ZnGa2GeN4 (I-42m) by ML-DD-RSH-CAM with spin-orbit coupling → estimated band gap 3.52 eV